Estimates, from a fitted model

# ML-estimated Debye temperature [K]; ML-estimated point of fusion [K]; ML-estimated atomic volume [Å³]; ML-estimated shear modulus [gigapascals]; ML-estimated highest phonon frequency [cm⁻¹]
Sm0.79Gd0.21Mn2Ge2 | 352, 1546, 17.9, 59, 287
LaPtSb3 | 227, 1447, 26, 37, 183
Mo5B2Ge | 484, 2367, 12.7, 140, 554
Pr2Sb2O9 | 415, 1852, 13.5, 62, 765
K4Fe3Ir | 134, 710, 35, 5.7, 324
LaYb4Sn2P2Rh2 | 229, 1518, 22, 40, 300
ZrCuP2 | 423, 1563, 15.9, 67, 371
GeCl | 160, 391, 27, 6.1, 330
Sr7Si3 | 233, 1365, 34, 17, 218
Pnma SrMgAg | 209, 849, 28, 14, 210
Fe0.8Cu0.2 | 384, 1412, 12.2, 60, 296
Ga0.7Si0.3Pd3 | 318, 1440, 14.4, 63, 289
HfNb2Se | 294, 2124, 18.3, 69, 262
BTa2S2 | 281, 1817, 15.9, 49, 681
Hf0.01Mg2.99Sb1.5Bi0.5 | 205, 1220, 27, 15, 252
P63/mmc Cu0.6In0.24S0.0048Te0.1552 | 223, 931, 17.3, 31, 230